Properties predicted by machine learning for real and hypothetical materials (not first-principles results).

With ML-HSE, we obtain for the (001) surface of C3H9BF3P (space group P21/m) (from the bulk band edges) an ionization potential of 8.00 eV.